# Neural-network predictions for possibly hypothetical materials (not calculations)

We ran ML-r2SCAN+rVV10 on trigonal Co2AlSi2 (01-11) on a tetragonal Zr2Ni (101) substrate (remark: this method failed a lab check) and found that its work of separation is 3.83 J/m². We ran ML-r2SCAN and HSE06 on Sc5SnBiS10 (space group P21/m) and found that its electronic permittivity is 7.74. When a-AsSbTe (atomic ratio As:Sb:Te = 4:33:63) is calculated with ML-r2SCAN+D3 (remark: a learned potential made the glass), the formation energy is 0.01 eV/atom. When hexagonal PdSnTi (10-10) (space group P63mc) is calculated with ML-RPBE, the adsorption energy of CO by RPBE is -1.59 eV.